Surrogate-model predictions

Crystal & Theory & Remark & Result \\
\hline
ThO₂(110) covered by Sc(0001) & surrogate r²SCAN+rVV10 & this method failed a lab check: a work of adhesion's change between two substrates & reversible work per unit area to separate the interface into two free surfaces 1.69 J m⁻² \\
Ni₂B(112) covered by Sb(0001) & surrogate r²SCAN+rVV10 & this method has passed no lab check, and failed one on pairs that react & reversible work per unit area to separate the interface into two free surfaces 1.95 J m⁻² \\
Ti₂InN(0001) [P6₃/mmc] on a 6H SiC(0001)B substrate & surrogate r²SCAN+rVV10 & this method failed a lab check: work of separation & work per unit area to separate the interface into two free surfaces 6.37 J m⁻² \\
I4/mmm Bi2O2Se(112) on P63/mmc InSe(0001) & surrogate r²SCAN+rVV10 & - & work per unit area to separate the interface into two free surfaces 0.32 J m⁻² \\
Fm-3m YB12(110) on R-3 BiI3(01-12) & surrogate r²SCAN+rVV10 & this method failed a lab check: work of separation & work per unit area to separate the interface into two free surfaces 1.2 J m⁻² \\
YB₁₂(110) [Fm-3m] on an InNbO₄(010) [P2/c] substrate & surrogate r²SCAN+rVV10 & this method failed a lab check: work of separation & work per unit area to separate the interface into two free surfaces 2.23 J m⁻² \\
P63/mmc Tb(10-10) on C2/c SrAl4O7(100) & surrogate r²SCAN+rVV10 & this method failed a lab check: work of separation & work per unit area to separate the interface into two free surfaces 1.63 J m⁻² \\
HfN(100) [Fm-3m] on a Pd(100) [Fm-3m] substrate & surrogate r²SCAN+rVV10 & - & work per unit area to separate the interface into two free surfaces 4.11 J m⁻² \\
Al₅C₃N(0001) [P6₃/mmc] on a HfSiO₄(100) [I4₁/amd] substrate & surrogate r²SCAN+rVV10 & - & work per unit area to separate the interface into two free surfaces 1.1 J m⁻² \\
P3121 Te(10-10) on P-3m1 MgBe2N2(0001) & surrogate r²SCAN+rVV10 & - & work per unit area to separate the interface into two free surfaces 0.3 J m⁻² \\
V-terminated SrVO₃(001) covered by Be(0001) & surrogate r²SCAN+rVV10 & this method has passed no lab check, and failed one on pairs that react & reversible work per unit area to separate the interface into two free surfaces 1.62 J m⁻² \\
BaTe(100) [Fm-3m] on a PtO₂(110) [Pnnm] substrate & surrogate r²SCAN+rVV10 & - & work per unit area to separate the interface into two free surfaces 1.56 J m⁻² \\
C49-type TiSi₂(001) covered by Sb(0001) & surrogate r²SCAN+rVV10 & this method has passed no lab check, and failed one on pairs that react & reversible work per unit area to separate the interface into two free surfaces 0.85 J m⁻² \\
NdGa₂(10-11) [P6/mmm] on a Tm(0001) [P6₃/mmc] substrate & surrogate r²SCAN+rVV10 & - & work per unit area to separate the interface into two free surfaces 2.56 J m⁻² \\
Pm-3m MgAu(111) on P-3m1 NiTe2(0001) & surrogate r²SCAN+rVV10 & - & work per unit area to separate the interface into two free surfaces 1.04 J m⁻² \\
Ti₈Se₃(001) [C2/m] on a ZrPtGe(001) [Pnma] substrate & surrogate r²SCAN+rVV10 & - & work per unit area to separate the interface into two free surfaces 3.2 J m⁻² \\